1. ScNiPt2 (space group P4/mmm): ML-DFT (r2SCAN) volume-normalised absorption cross-section of a small spherical particle in water over 400–700 nm 8.72 μm²/μm³